{"compound": "orthorhombic Sc3PbSe", "space_group": "Cmcm", "method": "ML-DFT-r2SCAN", "incompressibility [GPa]": 76}